Neural-network predictions (not simulated directly)

LaMnPdGe2 (I-4m2) by ML-DFT (r2SCAN) → formation energy from the elements -0.8 eV per atom
N-doped Cu at 450 K by ML-DFT (r2SCAN) → Gibbs energy of GB segregation -0.7 eV
LiB13C2 (Imma, #74), N-on-C substitution (N_C) by ML-DD-RSH-CAM (remark: further charges may be stable) → (0/+) donor level above the valence band 1.5 eV
BaCuSi2SnAs6 (P-1), Si on Cu's site, in the growth that favours it most by ML-r2SCAN with HSE06 band edges (remark: further charges may be stable) → formation energy with the Fermi level at midgap 1.0 eV